# Output of a DFT surrogate for real and hypothetical materials

| Crystal | Symmetry | Theory | C11 [GPa] |
|---|---|---|---|
| Cu12Si2Rh14Se28S | C2, #5 | ML-DFT-r2SCAN | 148 |